Estimates, from a fitted model

Each compound, then its ML-estimated refractive index
Li3InS3 (R3c): 2.09
Tb2H8S3O16: 1.61
Cd(NH3)2I2 (Cmm2): 1.85
K2Sr(CO3)2: 1.56
Mn2Cd0.95Hg0.05I4 (I-42m): 2.23
Y0.9Gd0.1MnO3: 2.33
KAl(SeO4)2: 1.63
Ba2Sr3Tl3I13: 2.08
AgBiZn2O4: 2.30
Sr3Ga2H12O12 (Ia-3d): 1.63
BaSiNa2Se4 (P213): 2.19
RbBiSi2O6: 1.75
Si0.3C0.7: 2.53
KIn(SiO3)2: 1.67
Rh2TeO6: 2.59
Ba3Ga2As4: 3.36
Nd6MoO12: 2.14
LiBSi3O8: 1.58
SrIBr: 1.91
Na2BH5: 1.52
TmNbFeBrO5: 2.13
Rb2Ni2W3O12: 1.88
NaFeHNO5: 1.75
NaAlNiTeO6: 1.84